Formula; Symmetry; Theory; Spin polarisation of current [%]
RuPt5; Cmmm; ML-DFT (r2SCAN); 2
La8RuGe2C; P-1; ML-DFT (r2SCAN); 3
PuPaAg2S4; #10; ML-r2SCAN+rVV10; 82
CrAgP; P-62m; ML-DFT (r2SCAN); 16
Ga5Co6Sc; #65; ML-DFT (r2SCAN); 10
NiCo3B2; #164; ML-DFT (r2SCAN); 40
GaIr6Ti; #123; ML-DFT (r2SCAN); 1
Ni5Cu4; #217; ML-DFT (r2SCAN); 58
Mg2NiSe4; #227; ML-DFT (r2SCAN); 1
MnCrLaC2; #119; ML-DFT (r2SCAN); -5
CuY4Si; #11; ML-DFT (r2SCAN); 3
Cr8GaMg3S16; #160; ML-DFT (r2SCAN); 75
Rh5Ni2Ga4In7Sr2; #12; ML-DFT (r2SCAN); 14
TaV2Ga3; P4/mmm; ML-DFT (r2SCAN); -3
In2CoPt10Rh3; C2; ML-DFT (r2SCAN); 11
CdW2FeB; #123; ML-DFT (r2SCAN); 8
In2Ni13; #2; ML-DFT (r2SCAN); 67
Rh4PtNi5Co3Ti5; #123; ML-DFT (r2SCAN); -10
V8ZrLa3; #156; ML-DFT (r2SCAN); 0
Pt2IrSe6; C2/m; ML-r2SCAN+rVV10; 7
Sc18Al10Zn6Cu15; I41md; ML-DFT (r2SCAN); -4
Ir2Rh6Ta; #147; ML-DFT (r2SCAN); -1
Fe2Te3S; #6; ML-DFT (r2SCAN); 29
Co5Ni2; P321; ML-DFT (r2SCAN); 77